Estimated by a model fitted to DFT

ML-predicted r2SCAN gives mobile interstitial P in the -1 charge state in cuprite Cu2O a migration barrier of 0.76 eV. ML-predicted r2SCAN predicts that the Pd interstitial in the +2 charge state in HfO2 (P21/c) (monoclinic) has a long-range migration barrier of 3.71 eV. ML-HSE06 gives P_i with charge +1 in HfZrO4 (Pc) (ordered ferroelectric) a kinetic barrier to long-range diffusion of 1.12 eV. ML-estimated r2SCAN gives the Sb interstitial with charge +3 in SnO (tetragonal) a migration energy of 1.07 eV. estimated HSE06 gives Re interstitial [+2] in Ge (Fd-3m) (diamond-cubic) an activation energy for migration of 1.1 eV. ML-predicted r2SCAN gives migration of interstitial Ba in SrTiO3 (I4/mcm) (tetragonal, charge +2) a kinetic barrier to long-range diffusion of 1.53 eV. surrogate HSE06 gives vacancy-assisted C on O sites (with V_O) [+2] in GeO2 (P3121) (α-quartz) an energy barrier for diffusion (excluding formation) of 2.87 eV. estimated r2SCAN gives the -1 state of Bi_Si with a neighbouring V_Si in SiC (P63mc) (4H) an activation energy for migration of 4.33 eV. ML-estimated HSE06 hybrid DFT gives interstitial vanadium diffusion in zinc-blende GaAs (q = 0) a migration barrier of 1.08 eV. ML-HSE06 gives Ba in interstitial configuration with charge +2 in InP (F-43m) (zinc-blende) a diffusion barrier of 1.3 eV. ML-HSE06 gives mobile interstitial Fe in the 0 charge state in Sc2O3 (Ia-3) (bixbyite) a migration barrier of 1.1 eV. surrogate r2SCAN gives the Mo_Si-V_Si pair in NiSi (Pnma) (orthorhombic) a long-range migration barrier of 1.82 eV. ML-predicted HSE06 gives interstitial C in the +2 charge state in rutile SnO2 a hopping barrier for long-range diffusion of 1.37 eV. surrogate r2SCAN predicts that the 0 state of the W_Al–V_Al complex in Al2O3 (R-3c) (corundum) has an energy barrier for diffusion (excluding formation) of 3.01 eV. ML-estimated HSE06 predicts that P-site N with an adjacent P vacancy with charge +1 in GaP (F-43m) (zinc-blende) has a migration barrier of 2.83 eV. surrogate HSE06 gives Ge migration by the interstitial mechanism in WSe2 (P63/mmc) (bulk 2H, charge 0) a diffusion barrier of 1 eV.